Estimates for ideal, clean interfaces

wurtz-stannite AgCd<sub>2</sub>GaS<sub>4</sub> (100) grown on trigonal CaIr<sub>2</sub>P<sub>2</sub> (10-10) | estimated r2SCAN+rVV10 | W<sub>sep</sub> 1.34 J m⁻²
hexagonal Sc<sub>5</sub>Ge<sub>3</sub> (10-10) grown on tetragonal Pt<sub>2</sub>Si (112) | estimated r2SCAN+rVV10 | W<sub>sep</sub> 3.41 J m⁻²
cubic HfN (100) grown on B1 LaBi (100) | estimated r2SCAN+rVV10 | W<sub>sep</sub> 1.29 J m⁻²
Fm-3m Cu(100) on Pmmn TaNi3(001) | estimated r2SCAN+rVV10 | W<sub>sep</sub> 3.92 J m⁻²
cubic LaTe (100) grown on cubic YPt<sub>3</sub> (100) | estimated r2SCAN+rVV10 | W<sub>sep</sub> 2.87 J m⁻²
Pm-3m NiAl(110) on R-3 Ba2BiSbO6(10-14) | estimated r2SCAN+rVV10 (remark: this method failed a lab check: work of separation) | W<sub>sep</sub> 1.58 J m⁻²
hexagonal AuSn (10-10) grown on γ-Ni (100) | estimated r2SCAN+rVV10 | W<sub>sep</sub> 2.73 J m⁻²
Re (0001)/YTaO<sub>4</sub> (010) interface | estimated r2SCAN+rVV10 (remark: this method failed a lab check: a work of adhesion's change between two substrates) | W<sub>sep</sub> 0.83 J m⁻²
cubic LuRh<sub>2</sub> (111) grown on trigonal V<sub>6</sub>C<sub>5</sub> (0001) | estimated r2SCAN+rVV10 | W<sub>sep</sub> 5.08 J m⁻²
Cmcm SrSn(010) on Pm-3m TmTl(100) | estimated r2SCAN+rVV10 | W<sub>sep</sub> 1.32 J m⁻²
In (101)/ZnTiO<sub>3</sub> (0001) interface | estimated r2SCAN+rVV10 (remark: this method failed a lab check: a work of adhesion's change between two substrates) | W<sub>sep</sub> 0.75 J m⁻²
α-CaF<sub>2</sub> (111) grown on GaSe (0001) (P6<sub>3</sub>/mmc) | estimated r2SCAN+rVV10 | W<sub>sep</sub> 0.32 J m⁻²